Task: estimate the ML-DFT (r2SCAN) result for Ca2YMo6Pt3 [P4/mmm].
Answer: magnetization 0.02 T

Q: What does ML-r2SCAN+rVV10 give for hafnium molybdate [C2/m] (at 300 K)?
A: The wave-like tunneling share of κL in percent is 17.

Q: What does ML-r2SCAN shifted to the HSE06 gap give for BaSrMgWS6 [P-1]?
A: The absorption threshold for vertical transitions at α = 1 μm⁻¹ is 1.9 eV.

Task: estimate the ML-r2SCAN+rVV10 result for C12H11ClN2O3 [P2_1].
Answer: estimated slope of the minimum direct gap vs. ln(V/V0) 1.0 eV

Task: estimate the ML-DFT (r2SCAN) result for Y3Ag2Ga9 [Immm].
Answer: product of resistivity and mean free path 22 ×10⁻¹⁶ Ω m²

Task: estimate the ML-r2SCAN, of the electrons alone, at long wavelengths result for AgYS2 [R-3m].
Answer: optical anisotropy Δn 0.11

Task: estimate the ML-DFT (r2SCAN) result for BaYPd4Al2 [P-6m2].
Answer: plasma frequency along the direction where it is highest 5.5 eV

Task: estimate the ML-DFT (r2SCAN) result for RbBe4(AlO3)3 [Pnma].
Answer: atomic volume 10 A^3/atom